# Properties predicted by machine learning (not calculations)

[ML-r2SCAN+rVV10] Ba₅GeTe₆ (space group No. 12): mass-specific isochoric heat capacity at 298 K = 0.193 J/g·K
[ML-r²SCAN] Na3GaAs2 (space group Ibam): mass-specific isochoric heat capacity at 298 K = 0.495 J/g·K
[ML-r²SCAN] FePt₈ (space group No. 57): mass-specific isochoric heat capacity at 298 K = 0.135 J/g·K
[ML-r²SCAN] Zr₂(CN₂)N₂ (space group No. 143): mass-specific isochoric heat capacity at 298 K = 0.481 J/g·K
[ML-r²SCAN] Ba₄C₂HI (space group No. 166): mass-specific isochoric heat capacity at 298 K = 0.246 J/g·K
[ML-r²SCAN] BaO3 (space group Aea2): mass-specific isochoric heat capacity at 298 K = 0.422 J/g·K
[ML-r2SCAN+U] AtTaMo2O6 (space group R3): mass-specific isochoric heat capacity at 298 K = 0.287 J/g·K
[ML-r²SCAN] Cs₂Nd₂IrO₇ (space group No. 167): mass-specific isochoric heat capacity at 298 K = 0.291 J/g·K
[ML-r2SCAN+rVV10] InGaAg2Hg4S8 (space group Pmmm): mass-specific isochoric heat capacity at 298 K = 0.252 J/g·K
[ML-r²SCAN] Sc₃Fe₁₂Si₂B (space group No. 191): mass-specific isochoric heat capacity at 298 K = 0.455 J/g·K
[ML-r2SCAN+rVV10] CdZrS₃ (space group No. 11): mass-specific isochoric heat capacity at 298 K = 0.379 J/g·K
[ML-r2SCAN+U] Ni₃Ge₂P₂O₉F₇ (space group No. 6): mass-specific isochoric heat capacity at 298 K = 0.629 J/g·K
[ML-r2SCAN+rVV10] Ca₂GeSe₄ (space group No. 15): mass-specific isochoric heat capacity at 298 K = 0.356 J/g·K
[ML-r²SCAN] KRbC₄O₉ (space group No. 139): mass-specific isochoric heat capacity at 298 K = 0.701 J/g·K
[ML-r²SCAN] LaHO (space group No. 129): mass-specific isochoric heat capacity at 298 K = 0.334 J/g·K